Crystal & Space group & Case & Theory & Solution energy relative to the elemental solute [eV] \\
\hline
cubic Co (cobalt) & Im-3m, cubic & iron dissolved at low concentration & ML-r²SCAN & 0.01 \\